Estimates, from a fitted model

Columns: ML-estimated shear modulus G [GPa]; ML-estimated formation enthalpy [eV/atom]; ML-estimated coefficient of linear thermal expansion [10⁻⁶/K]; ML-estimated thermal conductivity [W/(m K)]
VSr1.94Ca0.06 = 8.9 0.15 20.0 2.38
MgFe₄PtO₈ = 64 -1.7 8.3 5.7
Ti₃Si₀.₁Ge₀.₉C₂ = 134 -0.9 8.6 35.1
Ca2YbTaO6 = 79 -3.5 8.5 3.01
Li₃GaCoN₃ = 60 -0.55 14.4 6.1
Hf₂HC = 104 -0.9 7.1 39.8
BaCuSn = 20.7 -0.45 16.4 5.3
F = 3.52 -0.22 44.1 2.33
W₅InB₂ = 132 -0.11 6.5 22.1
HfS = 88 -1.6 8.5 22.7
Ta₀.₉Nb₀.₁C₀.₈₇ = 211 -0.75 6.8 34.7
CsScF₄ = 22.4 -3.9 15.8 1.88
NaCaP = 30.8 -1.0 20.4 3.47
LaCoNi4 = 56 -0.24 12.4 26.1
Ba₂O = 6.1 -1.9 26.2 5.4
Yb₂(CN₂)₃ = 39.9 -0.79 8.7 7.1
Sb0.97As0.03 = 22.4 -0.04 13.0 14.3
K4Zr3Se14 = 13.4 -1.2 23.7 1.19
Er₃Bi₆Pb₆Br₇O₁₆ = 25.8 -1.7 15.3 0.84
Sr₃Lu₄Ge₂Al₄O₁₉ = 71 -3.4 8.1 1.93
Al0.8Ga0.2 (Fm-3m) = 28.0 -0.05 20.9 124
Cu₆Sb₅ = 33.7 -0.03 15.5 28.5
Ga2SiPt5 = 60 -0.64 11.9 13.2
RbI₀.₉Br₀.₁ = 5.2 -1.7 41.9 1.49
As₀.₀₃P₀.₉₇ = 19.9 -0.02 9.8 13.9
Mn2.12Sn1.88 = 43.7 -0.09 18.8 7.7
Ag₀.₇₈Sn₀.₂₂ = 23.5 -0.03 23.4 59
CoBO3 (R-3c) = 126 -2.0 6.5 23.3
SrH₄SO₆ = 15.2 -1.7 22.9 1.04
AsCl₅ (P6₃/mmc, #194) = 4.42 -0.58 31.9 1.32
Ge0.23Sn0.77 = 25.0 0.00 7.6 4.76
Sr2Sc = 8.7 0.06 20.5 6.6